Estimated by a model fitted to DFT

Pm-3m TmAu(111) on Pm-3m Ti3AlC(100); surrogate r²SCAN+rVV10; work of separation: 2.7 J/m²